Estimates, from a fitted model

# ML-estimated band gap [eV]; ML-estimated Young's modulus [GPa]
Ba₂MgP₂: 1.4 55
Mn₁.₅Mg₁.₅TeO₆: 2.9 160
LiInSe₁.₉₈S₀.₀₂: 2.7 37.7
CsEuGeS3: 2.1 39.5
Al₀.₉₈Ga₀.₀₂P: 2.5 122
magnesium hexaboride (MgB₆): 1.8 347
K₃Mg₂SbO₆: 4.6 127
VNb₆P₃O₂₅: 3.2 138
Na₃PSO₃: 4.8 53
Na₀.₀₅Li₂.₉₅PrBi₂: 0.23 67
Cs₂Bi₂Cl₆: 2.1 22.1
Ba₁.₇₆₄H₂.₅₂₉I₀.₉F₀.₁ (P3̄m1): 3.0 42.7
S0.83Te0.17: 2.1 22.2
PdMgO₂ (R3̄m): 1.5 205
LiTmSiTe₄: 1.1 35.4
La₂As₂IO₉: 4.5 93
SiC0.95N0.05: 2.7 405
Cs₂Hg₃Sn₂S₈: 2.6 27.8
Sb₂O₂.₄Se₀.₆: 2.3 48.8
Al₀.₅In₀.₅Sb: 1.1 65
Sn0.28Te0.91Pb0.72Se0.09: 0.13 60
Hf₆Zr₂SN₁₀: 2.2 298
CsRu2S6: 1.0 68
GaSiAgO₄: 4.0 70